A fitted model's guesses for materials that may not exist (not simulated directly):

Calculations on an oxygen vacancy (V_O) in triclinic C14H23NO2 (P-1) (growth conditions giving the lowest defect formation energy) with ML-r²SCAN with HSE06 band edges (remark: further charges may be stable) yield a formation energy at the VBM for charge state +2 of -0.28 eV. Calculations on a scandium vacancy (V_Sc) in monoclinic Sc2Al3In3As8 (P21/m) (growth conditions giving the lowest defect formation energy) with ML-r²SCAN with HSE06 band edges (remark: further charges may be stable) yield a formation energy at the VBM for charge state +2 of 1.97 eV. Calculations on nitrogen incorporated on the selenium sublattice (N_Se) in triclinic TeSe (P1) (growth conditions giving the lowest defect formation energy) with ML-r²SCAN+rVV10 with HSE06 band edges (remark: further charges may be stable) yield a formation energy at the VBM for charge state +2 of 3.73 eV. With ML-r²SCAN with HSE06 band edges, we obtain for cobalt incorporated on the magnesium sublattice (Co_Mg) in tetragonal AgMg2InO4 (I-42m) (growth conditions giving the lowest defect formation energy) (remark: further charges may be stable) a formation energy at the VBM for charge state +2 of -0.58 eV. Calculations on oxygen incorporated on the sulfur sublattice (O_S) in tetragonal YMgInS4 (P4122) (growth conditions giving the lowest defect formation energy) with ML-r²SCAN+rVV10 with HSE06 band edges (remark: further charges may be stable) yield a formation energy at the VBM for charge state +2 of 0.93 eV. With ML-r²SCAN+rVV10 with HSE06 band edges, we obtain for an indium-on-lanthanum antisite defect (In_La) in orthorhombic LaInS3 (Cmc21) (growth conditions giving the lowest defect formation energy) (remark: further charges may be stable) a formation energy at the VBM for charge state +2 of 0.34 eV. Calculations on iron incorporated on the scandium sublattice (Fe_Sc) in rhombohedral Sc3AlO6 (R-3) (growth conditions giving the lowest defect formation energy) with ML-r²SCAN with HSE06 band edges (remark: further charges may be stable) yield a formation energy at the VBM for charge state +2 of -1.39 eV. With ML-r²SCAN+rVV10 with HSE06 band edges, we obtain for nitrogen incorporated on the sulfur sublattice (N_S) in orthorhombic LiAlS2 (Pna21) (growth conditions giving the lowest defect formation energy) (remark: further charges may be stable) a formation energy at the VBM for charge state +2 of 1.60 eV.